Machine-learning estimates, not calculations

Crystal & Theory & Remark & Work of separation [J/m2] \\
\hline
film of Ta3Al2C (100) on NiSb2 (010) & estimated r2SCAN+rVV10 & - & 2.46 \\
film of CaCd2Sb2 (10-11) on TiO2 (100) [P42/mnm] & estimated r2SCAN+rVV10 & - & 0.61 \\
film of SrNbO3 (100) on rhombohedral MoS2 (0001) & estimated r2SCAN+rVV10 & this method failed a lab check: work of separation & 1.11 \\
film of TiW (111) [bcc (111)] on CoGa3 (111) & estimated r2SCAN+rVV10 & - & 4.09 \\
film of Mo3B2 (110) on BaMg2Sb2 (0001) & estimated r2SCAN+rVV10 & this method failed a lab check: work of separation & 1.94 \\
film of CoGa (110) on LaBi (100) & estimated r2SCAN+rVV10 & - & 1.44 \\
film of AlB2 (10-11) on CaGa2As2 (11-20) & estimated r2SCAN+rVV10 & this method failed a lab check: work of separation & 1.17 \\
film of Ta2N (0001) on Ni3N (0001) & estimated r2SCAN+rVV10 & - & 6.15 \\